Estimated by a model fitted to DFT

formula	method	remark	work of separation [J m-2]
Zr2Se (100) deposited on CaZn2P2 (0001)	estimated r2SCAN+rVV10	this method failed a lab check: work of separation	1.06